Estimates from a network trained on simulations for known or invented materials (not simulated directly).

orthorhombic As1 Bi1 O6 Zn2 (#62) | ML-DFT-r2SCAN | lattice vibrational free energy at 50 K 63.0 meV/atom
tetragonal BaMnF₄ (barium manganese fluoride) (#140) | ML-r²SCAN+U | predicted minimum direct energy gap 3.99 eV
orthorhombic Fe1 K1 O4 P1 (#62), temp. 300 K | ML-r²SCAN+U | percentage of lattice thermal conductivity from wave-like tunnelling 34.9
Cs2La9V3Pb3O30 (Pmc21) | ML-r²SCAN shifted to the HSE06 gap | lowest photon energy with direct absorption coefficient α_dir ≥ 1 μm⁻¹ 3.50 eV
trigonal Cu5 Ge4 (#164) | ML-r²SCAN+rVV10 | density 7.66 g/cm^3
Sc3Pd2Ge4 (C2/m) | ML-DFT-r2SCAN | C11 173 GPa
tetragonal Ga1 Ge1 Pt4 Sc2 (#123) | ML-DFT-r2SCAN | solar absorptance α_s (opaque) 43.6 %
Na2PdF4 (P21/c), at 300 K | ML-DFT-r2SCAN | median relaxation time τ of the heat carriers 5.2 ps
cubic Hf1 Ru2 Si1 (#225) | ML-DFT-r2SCAN | energy offset between the first and second valence bands 0.003 eV
tetragonal Ba1 Ca1 Se2 (#141) | ML-r²SCAN+rVV10 | valence band DOS mass 1.53 m_0
Y4GeTeS2 (P2/m) | ML-DFT-r2SCAN | Poisson's ratio σ 0.235
junction between In₀.₀₆₂₅Al₀.₈₇₅Ga₀.₀₆₂₅As and In₀.₆₂₅Al₀.₃₇₅As₀.₁₂₅P₀.₈₇₅, strained to GaP₀.₅Sb₀.₅ (001) | ML-HSE06 + SOC | predicted band gap of the second layer 2.08 eV
orthorhombic Al6 Bi2 Co1 Pt1 Sc2 (#59) | ML-DFT-r2SCAN | R at λ = 550 nm 51.8 %
orthorhombic Ag2 In1 Sr3 (#65) | ML-DFT-r2SCAN | R at λ = 650 nm 54.3 %
C15H11BrN2O (P-1) | ML-r²SCAN+rVV10 | density 1.68 g/cm^3
Sr2Mg12Au7 (P-6) | ML-DFT-r2SCAN | cohesive energy of the solid 2.84 eV atom⁻¹